Estimated by a model fitted to DFT

tetragonal Sm2O2Te(101) with an orthorhombic Pt2Ge3(100) overlayer
functional: ML-predicted r2SCAN+rVV10
remark: this method failed a lab check: work of separation
ideal work of separation: 1.33 J/m^2

orthorhombic TiSi(210) with a tetragonal HfH2(112) overlayer
functional: ML-predicted r2SCAN+rVV10
ideal work of separation: 2.45 J/m^2

cubic ZnS(100) with a cubic KTaO3(100) overlayer
functional: ML-predicted r2SCAN+rVV10
ideal work of separation: 0.92 J/m^2

rhombohedral Bi2Se3(0001) with a rock-salt ThSe(100) overlayer
functional: ML-predicted r2SCAN+rVV10
remark: this method failed a lab check: work of separation
ideal work of separation: 1.22 J/m^2

hexagonal Mo2GaC(10-10) with a CsCl-type NdCd(110) overlayer
functional: ML-predicted r2SCAN+rVV10
ideal work of separation: 2.08 J/m^2

pyroxene-type BiGaO3(100) with an orthorhombic GeAsSe(001) overlayer
functional: ML-predicted r2SCAN+rVV10
ideal work of separation: 0.38 J/m^2

monoclinic ZrO2(110) with a tetragonal TiAlN2(001) [rock salt (100)] overlayer
functional: ML-predicted r2SCAN+rVV10
remark: this method failed a lab check: work of separation
ideal work of separation: 2.04 J/m^2

cubic HfO2(111) with a bcc Cr(110) overlayer
functional: ML-predicted r2SCAN+rVV10
remark: this method failed a lab check: work of separation
ideal work of separation: 1.76 J/m^2

rhombohedral NaTlO2(10-14) with an α-V2C(111) overlayer
functional: ML-predicted r2SCAN+rVV10
remark: this method failed a lab check: work of separation
ideal work of separation: 3.31 J/m^2

hexagonal InN(11-20) with an orthorhombic PdSe2(001) overlayer
functional: ML-predicted r2SCAN+rVV10
ideal work of separation: 0.74 J/m^2

orthorhombic V6Si5(010) with a monoclinic NbTe2(10-1) overlayer
functional: ML-predicted r2SCAN+rVV10
ideal work of separation: 1.37 J/m^2

cubic NbRuSb(110) with an orthorhombic PtGeSe(010) overlayer
functional: ML-predicted r2SCAN+rVV10
ideal work of separation: 1.9 J/m^2